Machine-learning estimates, not calculations

Formula & Method & Remark & Interface separation energy [J/m²] \\
\hline
P2$_{1}$3 CoSi (110)/Fm$\bar{3}$m Cs$_{2}$SnCl$_{6}$ (100) stack & surrogate r2SCAN+rVV10 & this method failed a lab check: work of separation & 0.23 \\
Pm$\bar{3}$m KZnF$_{3}$ (100)/Pm$\bar{3}$m Ca$_{3}$PN (100) stack & surrogate r2SCAN+rVV10 & - & 1.96 \\